Estimates for ideal, clean interfaces

ML-r2SCAN+rVV10 gives Re(0001) bonded to SiO₂(111) (α-cristobalite structure) (remark: this method failed a lab check: a work of adhesion's change between two substrates) a work of separation of 1 J/m². ML-r2SCAN+rVV10 gives NbIr(110) (P4/mmm)/ScPdSb(100) (F-43m) (remark: this method failed a lab check: work of separation) a work of separation of 2.91 J/m². ML-r2SCAN+rVV10 gives Pb(111) (Fm-3m)/ThP(100) (Fm-3m) a work of separation of 0.98 J/m². ML-r2SCAN+rVV10 predicts that VIr₃(110) (Pm-3m)/NdRhO₃(100) (Pnma) (remark: this method failed a lab check: work of separation) has a work of separation of 3.71 J/m². ML-r2SCAN+rVV10 predicts that P-3m1 Ta2C(0001) on F-43m GaP(110) (remark: this method failed a lab check: work of separation) has a work of separation of 3.28 J/m². ML-r2SCAN+rVV10 predicts that Pd(111) bonded to CaTiO₃(100) (orthorhombic perovskite type) (remark: this method failed a lab check: a work of adhesion's change between two substrates) has a work of separation of 1.08 J/m². ML-r2SCAN+rVV10 gives MgB₂(0001) (P6/mmm)/YB₂(10-11) (P6/mmm) a work of separation of 3.79 J/m². ML-r2SCAN+rVV10 gives TaSi₂(0001) (P6₄22)/NaBiO₃(0001) (R-3) (remark: this method failed a lab check: work of separation) a work of separation of 4.6 J/m².